Estimates for ideal, clean interfaces

At the ML-r2SCAN+rVV10 level, Sr3As4(110) (Fdd2) covered by Al(110) (Fm-3m) (remark: this method failed a lab check: work of separation) shows an ideal work of separation (W_sep) of 0.94 J/m^2.

According to ML-r2SCAN+rVV10, Sr3SnO(110) (Pm-3m) covered by Ag(100) (Fm-3m) has an ideal work of separation (W_sep) of 1.1 J/m^2.

At the ML-r2SCAN+rVV10 level, Fe(100) (Im-3m) covered by TaIr3(111) (Pm-3m) shows an ideal work of separation (W_sep) of 4.55 J/m^2.

At the ML-r2SCAN+rVV10 level, Pm-3m LaZn(100) on Pnma PtGe(001) shows an ideal work of separation (W_sep) of 2.82 J/m^2.

According to ML-r2SCAN+rVV10, TlErS2(0001) (R-3m) covered by TeO2(110) (P41212) has an ideal work of separation (W_sep) of 0.44 J/m^2.

At the ML-r2SCAN+rVV10 level, Er(0001) (P63/mmc) covered by HoRh(111) (Pm-3m) shows an ideal work of separation (W_sep) of 3.27 J/m^2.

At the ML-r2SCAN+rVV10 level, Mo2GaC(0001) (P63/mmc) covered by TaNi2(001) (I4/mmm) shows an ideal work of separation (W_sep) of 5.24 J/m^2.

According to ML-r2SCAN+rVV10, Ru(10-11) (P63/mmc) covered by Hf(0001) (P63/mmc) has an ideal work of separation (W_sep) of 5.67 J/m^2.